Tl impurity in Ni at T = 650 K
functional: ML-DFT (r2SCAN)
grain boundary segregation free energy: -0.97 eV

film of P2_13 CoSi (110) on Pnma SrCaSn (001)
functional: ML-r²SCAN+rVV10 with HSE06 band edges
remark: this method failed a lab check
barrier height ΦBn: 0.51 eV

I4/mmm La2O2Te (102)/I-42d AgAlS2 (101) stack
functional: ML-r²SCAN+rVV10 with HSE06 band edges
valence band offset Ev(La2O2Te) − Ev(AgAlS2): 1.39 eV

Pm-3m SrTiO3(100) on R-3m Sr2NBr(10-14)
functional: ML-r²SCAN+rVV10 with HSE06 band edges
valence band offset Ev(SrTiO3) − Ev(Sr2NBr): -1.60 eV

amorphous S12Te88
functional: ML-DFT (r2SCAN)
remark: a learned potential made the glass
static relative permittivity εr: 37.3

PtGe2 deposited on AlGaAs2 (001)
functional: ML-DFT (r2SCAN)
energy per unit interface area: 0.72 J m⁻²

TiB2 deposited on SiGe (100)
functional: ML-r²SCAN with HSE06 band edges
remark: this method failed a lab check
barrier height ΦBn: 0.62 eV

amorphous Ti73La15Ba9Cr3 oxide
functional: ML-DFT (r2SCAN)
remark: a learned potential made the glass
static relative permittivity εr: 26.3

LiFeNiGe (space group F-43m)
functional: ML-DFT (r2SCAN)
compression modulus: 122 GPa

Fm-3m Ni(100) on P63/mmc MoSe2(0001)
functional: ML-r²SCAN+rVV10
remark: this method failed a lab check
work of separation: 1.41 J m⁻²

In2AsP (space group I-42d), Mg on the In site
functional: ML-hybrid DFT (HSE06)
remark: further charges may be stable
(-/0) level relative to the valence band maximum: 0.02 eV

LiGd2LuIn4O10 (space group C2/c)
functional: ML-DFT (r2SCAN)
effective mass of a hole (m*h): 2.70 m_0

Ti4PtC2 (space group Cmcm), (001)-oriented surface
functional: ML-DFT (r2SCAN)
DFT-r2SCAN adsorption energy of atomic hydrogen: -1.31 eV

Hf2TiO5 (space group P-1)
functional: ML-DFT (r2SCAN)
effective mass of a hole (m*h): 5.1 m_0

ScHg2IrCl8 (space group P2/m)
functional: ML-r²SCAN+rVV10
predicted Eg: 1.65 eV

Rb2ZnGe2O6 (space group Cm)
functional: ML-r²SCAN+rVV10, without spin-orbit coupling, over all directions
conduction-band effective mass: 0.42 m_0

Li6Zn3N4 (space group P3m1), (11-20)-oriented surface
functional: ML-DFT (r2SCAN)
E_vac − E_VBM: 3.34 eV

C2/m Ga2O3 (100)/Pcca BiGaO3 (100)
functional: ML-r²SCAN+rVV10
remark: this method failed a lab check
work of separation: 1.07 J m⁻²

Ba4AgAu3 (space group Pmm2)
functional: ML-DFT (r2SCAN)
heat of formation: -0.66 eV/atom

Ca4SnGa (space group P4/mmm), (101)-oriented surface
functional: ML-r²SCAN+rVV10
WF: 2.81 eV

RhNbO4 (space group I4_1md), temp. 300 K
functional: ML-DFT (r2SCAN)
lattice thermal conductivity κl in the absence of isotopic disorder: 10.7 W/(m K)

CrTlH6 (space group R-3m)
functional: ML-DFT (r2SCAN)
effective mass of a hole (m*h): 1.95 m_0

Ca8Co5CuSe14 (space group I-43m)
functional: ML-DFT (r2SCAN)
remark: without LO-TO splitting
highest-frequency Γ mode without LO–TO splitting: 264 cm-1

K2LiAlF6 (space group R-3m)
functional: ML-DFT (r2SCAN)
effective mass of a hole (m*h): 8.8 m_0

Ir2Si on AlGaSb2(001)
functional: ML-r²SCAN with HSE06 band edges
remark: this method failed a lab check
barrier height ΦBn: 0.51 eV

ScZn2 (space group Imma)
functional: ML-DFT (r2SCAN)
compression modulus: 86 GPa

AuIn2 (111)/Sb2Te3 monolayer contact
functional: ML-r²SCAN+rVV10
ideal work of separation (unrelaxed): 0.51 J m⁻²

Hf2Ge3 (space group Pmmn), (011)-oriented surface
functional: ML-DFT (r2SCAN)
WF: 4.45 eV

film of P4/nmm HfSiS (001) on R-3m Bi2Te3 (0001)
functional: ML-r²SCAN+rVV10 with HSE06 band edges
remark: this method failed a lab check
barrier height ΦBn: -0.45 eV

CoSnMoS6 (space group P2_1/c)
functional: ML-r²SCAN+rVV10
predicted Eg: 0.00 eV

BaPtO3 (space group P6_3mc)
functional: ML-DFT (r2SCAN)
high-frequency dielectric constant: 4.85

Rb2SnAl2S6 (space group P-3)
functional: ML-r²SCAN+rVV10
remark: without LO-TO splitting
highest-frequency Γ mode without LO–TO splitting: 490 cm-1